Properties predicted by machine learning for possibly hypothetical materials:

Q: What does ML-DFT (r2SCAN) give for a TaFeGe(102) slab (Pnma)?
A: The E_surf is 2.16 J/m².

Q: What does ML-r²SCAN+U give for a Ta4Ni2S3O9(11-20) slab (R3)?
A: The E_surf is 0.91 J/m².